Estimates, from a fitted model

For each compound: ML-estimated formation energy [eV atom⁻¹]; ML-estimated Debye characteristic temperature [kelvin]; ML-estimated thermal conductivity [W/(cm K)]; ML-estimated shear modulus [gigapascals]; ML-estimated atomic volume [Å³]
DyTeCl (P21/c) = -2.00 194 0.0150 19.8 30.1
lithium chlorate (LiClO3) = -0.78 352 0.0171 15.5 12.67
MnClSe3 = -0.57 185 0.0144 13.2 24.7
cubic NaSmLa2Cl6 (Fm-3m) = -2.30 205 0.0125 13.3 28.0
K2GdNaCl6 = -2.41 216 0.0112 10.4 28.4
YbGa3 = -0.47 260 0.299 40.3 19.13
Li2WS4 = -0.94 197 0.0264 8.5 23.1
Ti7Ir = -0.28 333 0.066 45.5 16.57
Hf2Co12Si2C9 = -0.20 526 0.105 117 9.72
Ce14Si19 = -0.76 319 0.0221 46.5 22.5
trigonal Na3O (P-31m) = -0.98 289 0.64 9.0 21.9
CdHFO = -1.67 301 0.0292 23.4 11.27
Li3Cu2AsO6 = -1.67 464 0.0360 40.9 10.42
NdTiBrO3 = -3.28 342 0.0209 41.4 16.24
TaAl2 = -0.27 417 0.224 90 16.05
Li4CdBr6 = -1.62 190 0.0072 11.0 23.8